Estimates, from a fitted model

The ML-estimated hardness of PdSi2 is 19.8 GPa.

The ML-estimated formation enthalpy of F4Ni is -1.6 eV/atom.

The ML-estimated band gap of NdTe2Tl is 0.75 electronvolts.

The ML-estimated work function of Ti2W is 3.7 eV.

The ML-estimated bulk modulus B of Al2BaGd2O7 (I4/mmm) is 165 GPa.

The ML-estimated index of refraction of K3Na2Au2Cl11 is 1.8.

The ML-estimated band gap of Ba3Nb2O16Se4 is 3.79 electronvolts.

The ML-estimated Debye temperature of Mo5P0.5B2.5 is 543 K.